Estimates, from a fitted model

# ML-estimated lattice constant a [Å]; ML-estimated enthalpy of formation from the elements [eV/atom]; ML-estimated bulk modulus [GPa]; ML-estimated mean atomic volume [Å^3]
tetragonal PbHf0.15Ti0.85Fe0.009O3 (space group No. 99) 3.855 -2.54 77 13.07
rhombohedral LaCa3Sb3 (space group No. 148) 8.06 -1.22 46.0 31.2
cubic K6HgBr8 (space group No. 225) 12.13 -1.73 14.9 35.1
tetragonal Ca2PdO2F2 (space group No. 139) 3.888 -2.88 105 13.31
GaCoH24I6N6F6 (space group P6322) 8.47 -0.84 14.6 13.76
cubic Co3Mo3C0.6N0.4 (space group No. 227) 11.66 -0.12 327 11.90
K2Nb0.95Mo0.05Cl6 (space group P4/mnc) 9.93 -1.89 15.0 27.1
As3WO12 (space group P4/nmm) 7.03 -1.48 42.7 14.04
cubic HoBiAu (space group No. 216) 6.55 -0.75 80 25.5
SmRhSi (space group P213) 6.291 -1.01 116 19.91
cubic CdCr3N (space group No. 221) 3.769 -0.20 172 12.40
Cs2HgC4N4 (space group Fd-3m) 13.75 0.03 12.4 26.9
K3SbAl6O12 (space group Fm-3m) 8.79 -2.94 63 15.20
hexagonal Ti2InS (space group No. 194) 3.383 -0.93 113 17.37
cubic LuAgSb (space group No. 216) 5.788 -0.65 72 23.6
hexagonal AlCoLa3S7 (space group No. 173) 10.19 -1.95 61 22.4
Ni1.06Mg0.94GeO4 (space group Fd-3m) 8.24 -2.16 181 10.07
cubic Y0.83Eu0.17Pd3S4 (space group No. 223) 7.00 -1.00 113 18.36
tetragonal Sm2Fe4Sn5 (space group No. 107) 5.336 -0.34 79 20.1
hexagonal NbIrAl (space group No. 189) 6.64 -0.71 224 15.61
rhombohedral AuRhF6 (space group No. 166) 5.162 -1.33 35.4 13.23
rhombohedral Nd3.84Ce0.16Sn3S12 (space group No. 161) 9.41 -1.52 74 22.2
trigonal KCd3C2O7F3 (space group No. 145) 6.49 -1.84 70 13.24
ScCoSb (space group F-43m) 6.36 -0.75 109 18.49
CaNi9As5 (space group P63/mmc) 7.28 -0.44 143 13.42
tetragonal NbCuSnAs (space group No. 129) 3.943 -0.34 122 17.24
tetragonal Si0.1O0.9 (space group No. 115) 6.58 -0.48 11.8 15.46
MnSm2O4 (space group Fd-3m) 8.68 -3.29 142 14.33
cubic Au0.4Al0.6 (space group No. 225) 4.419 -0.40 116 17.56
tetragonal CeAlSi0.81Sn0.19 (space group No. 109) 4.372 -0.67 83 22.6
tetragonal CaHgHSb (space group No. 129) 4.439 -0.46 39.6 21.4
hexagonal SmMgGe (space group No. 191) 4.798 -0.73 64 23.1